ML estimates for known or invented materials (not calculations)

- a-Ga₀.₇₁S₀.₂₉: ML-hybrid DFT (HSE06) (remark: a learned potential made the glass) predicted gap without tail states 2.11 eV
- a-Hf₀.₈₁Zr₀.₁₃Y₀.₀₆O₁.₉₇: ML-DFT (r2SCAN) (remark: a learned potential made the glass) ε(0) 19.9
- Rh₂Mo₃O₁₂(100) surface in Cmm2, #35: an ML model of the study of adsorption in HSE06 (starting from r2SCAN's structures) HSE06 adsorption energy of CO -1.68 eV
- K2Na2TeS in P63mc: ML-r2SCAN+rVV10 (remark: without LO-TO splitting) highest optical phonon frequency at Γ 231 1/cm
- La₂RuZn₃As₄ in P-4m2, #115: ML-DFT (r2SCAN) E_form -0.71 eV atom⁻¹
- PbCl₂(001) [Pnma] grown on Y₂O₃(110) [Ia-3]: ML-r2SCAN+rVV10 with HSE06 band edges valence band offset ΔEv (positive if lower in the substrate) 0.09 eV
- a-Mg₀.₇₃Al₀.₂₂Ti₀.₀₅O₁.₁₆: ML-DFT (r2SCAN) (remark: a learned potential made the glass) predicted electronic gap counting tail states 3.43 eV
- ordered Cs₀.₄Rb₀.₆AlCuO₃ in Cmce, #64: ML-DFT (r2SCAN) me* 8.7 m₀
- Al₀.₅₆₂₅Ga₀.₄₃₇₅As₀.₉₃₇₅Sb₀.₀₆₂₅/Ge heterojunction grown on InP(001): ML-HSE06 with spin–orbit coupling (remark: this method failed a lab check) conduction band offset ΔEc (positive if lower in the first layer) -0.52 eV
- fcc Ga, isolated P impurity: ML-DFT (r2SCAN) dissolution energy from the elemental solute 0.72 eV
- a-Zn₀.₅₃Sn₀.₂₉Ga₀.₁₈O₁.₃₈: ML-r2SCAN+rVV10 (remark: a learned potential made the glass) dens. 5.94 g/cm^3
- Mg2Zr9Al2ZnNi2 in P4mm: ML-DFT (r2SCAN) average linear thermal expansion coefficient at room temperature 9.7 ×10⁻⁶ K⁻¹
- SrMoO₄ in P-1, #2: ML-r2SCAN+U+rVV10 shear modulus of elasticity 27.1 GPa
- SrNb₃HgO₇(0001) surface in P-3m1, #164: ML-DFT (r2SCAN) WF 3.66 eV
- ZrCu₂Al₅(110) surface in I4/mmm, #139: ML-DFT (r2SCAN) WF 4.33 eV
- LaSrRhPd in F-43m, #216: ML-DFT (r2SCAN) E_form -0.58 eV atom⁻¹
- Sr₃ZrSe₅ in Fmmm, #69: ML-DFT (r2SCAN) static relative permittivity 23.1
- TlLuTe2 in R-3m, In on Lu's site: ML-r2SCAN+rVV10 with HSE06 band edges (remark: further charges may be stable) (0/-1) acceptor level above the valence band 0.06 eV
- Ga2GeSb2W3O17 in P-1: ML-DFT (r2SCAN) E_form -2.00 eV atom⁻¹
- a-Ga₀.₀₇Si₀.₁₁Sb₀.₄₁Se₀.₄₁: ML-hybrid DFT (HSE06) (remark: a learned potential made the glass) predicted gap without tail states 1.62 eV
- ZnGeN₂(010) [Pna2₁] grown on ZnTe(110) [F-43m]: ML-r2SCAN+rVV10 with HSE06 band edges valence band offset ΔEv (positive if lower in the substrate) -1.42 eV
- Ti₂NbSb(001) surface in P4/mmm, #123: ML-RPBE DFT (RPBE) adsorption energy for H* -0.86 eV
- Mg₂IrCu in P4/mmm, #123: ML-DFT (r2SCAN) unscreened plasma frequency 5.85 eV
- Al₂TeSe₄(110) surface in I4/m, #87, from the bulk band edges: ML-hybrid DFT (HSE06) IP 5.78 eV